Properties predicted by machine learning for known or invented materials

Crystal, Theory, Remark, n-type SBH [eV]
"TaO2(100) (P42/mnm) deposited on PbS(100) (Fm-3m), lattice match 2", ML-r2SCAN+rVV10 with HSE06 band edges, this method failed a lab check, -0.30
"YSi2(101) (I41/amd) deposited on BaS3(100) (P-421m), lattice match 2", ML-r2SCAN+rVV10 with HSE06 band edges, this method failed a lab check, 1.07
PrPt2(110) (Fd-3m) deposited on LuN(100) (Fm-3m), ML-r2SCAN+rVV10 with HSE06 band edges, this method failed a lab check; 4f levels left out, 0.02
In(110) (I4/mmm) deposited on TiP2S6(100) (Fdd2), ML-r2SCAN+rVV10 with HSE06 band edges, this method failed a lab check, 0.51
"Au(111) (Fm-3m) deposited on CaS(100) (Fm-3m), lattice match 2", ML-r2SCAN+rVV10 with HSE06 band edges, this method failed a lab check, 1.58
Nb(110) (Im-3m) deposited on MgAs4(100) (P41212), ML-r2SCAN+rVV10 with HSE06 band edges, this method failed a lab check, 0.87
Pnnm PtGe2(110) on P-4m2 AlInP2(001) [zincblende (100)], ML-r2SCAN+rVV10 with HSE06 band edges, this method failed a lab check, 1.21
Co2FeAl(110) (Fm-3m) deposited on Cu3NbSe4(110) (P-43m), ML-r2SCAN+rVV10 with HSE06 band edges, this method failed a lab check, 0.87
"Pb(110) (Fm-3m) deposited on ZnS(110) (F-43m), lattice match 3", ML-r2SCAN+rVV10 with HSE06 band edges, this method failed a lab check, 1.50
Ag(111) (Fm-3m) deposited on RbHoO2(10-14) (R-3m), ML-r2SCAN+rVV10 with HSE06 band edges, this method failed a lab check; 4f levels left out, 2.64
Se(111) (Fm-3m) deposited on Cu2O(110) (Pn-3m), ML-r2SCAN+rVV10 with HSE06 band edges, this method failed a lab check, 1.20
TiW(100) (Fd-3m) [bcc (100)] deposited on MgF2(100) (P42/mnm), ML-r2SCAN+rVV10 with HSE06 band edges, this method failed a lab check, 2.14